Properties predicted by machine learning for possibly hypothetical materials (not simulated directly):

TiO2 (Pbca), Nb on Ti's site; an ML model of the study of a defect (r²SCAN, against HSE06's band edges) (remark: further charges may be stable); E_form (mid-gap Fermi level, growth conditions favoring the defect): -0.73 eV